Estimated by a model fitted to DFT

zinc-blende CdTe (space group F-43m), interstitial Be atom directly beside interstitial Te by ML-estimated HSE06 -> reaction energy gain for Be_i(0) + Te_i(0) → Be_i–Te_i(0) 0.64 eV
HfSiO4 (space group I41/amd), substitutional S on the O sublattice paired with a Sc_Hf substitution by ML-predicted HSE06 -> energy released by the reaction S_O(+4) + Sc_Hf(0) → S_O–Sc_Hf(+4) 1.69 eV